CsNaAl2Bi2Sn6 (space group Pmn21) (temperature: 300) was studied in ML-r²SCAN+rVV10, where its isotropic average of the lattice thermal conductivity tensor at 300 K without isotopic disorder (phonon Boltzmann equation, r2SCAN meta-GGA) equals 0.9 W/mK.

a-SiO2-ZrO2-GeO2 (38 mol% ZrO2 and 18 mol% GeO2, balance SiO2) was studied in ML-r²SCAN+rVV10 (remark: a learned potential made the glass), where its formation energy equals -3.0 eV/atom.

Within ML-r²SCAN with HSE06's shift, amorphous In31Sb7Te62 (remark: a learned potential made the glass; this method failed a lab check) is found to have a predicted optical band gap E_g from the Tauc plot of 0.8 eV.

SrCaSc4Cu2 (space group P2/m, no. 10) was studied in ML-r2SCAN, where its bulk resistivity at room temperature equals 78 micro-ohm cm.

bilayer LaAgAs2Se6 was studied in ML-r²SCAN+rVV10 (remark: this method failed a lab check), where its energy per unit area required to separate the layers equals 0.29 J m-2.

Within ML-HSE06, the (11-2) facet of MgGa2Te7As4Se3 (space group C2/m, no. 12) (from the bulk band edges) is found to have an ionization energy of 5.3 eV.

Si8Sn4B3P3C12 (space group R3m, no. 160) was studied in ML-r2SCAN, where its shear modulus equals 145 GPa.

ZrAl2 (space group Cmmm) was studied in ML-r2SCAN, where its Drude plasma energy ħΩ_p equals 3.8 eV.

amorphous Ge21In16As3Se60 was studied in ML-r²SCAN+rVV10 (remark: a learned potential made the glass), where its modulus of elasticity equals 25 GPa.

Within ML-PBEsol with spin–orbit coupling, La2UTc2 (space group P4/mbm, no. 127) is found to have a bulk resistivity at room temperature of 122 micro-ohm cm.

Within ML-r²SCAN+rVV10, the (01-11) surface of Cs3RbMo2S8 (space group P-3m1) is found to have an ionization energy of 5.1 eV.

Within ML-r²SCAN on a learned potential's paths, Bi vacancy diffusion in CsRbAgBi (space group P21/m, no. 11) (path: the easiest) is found to have a migration energy of 1.1 eV.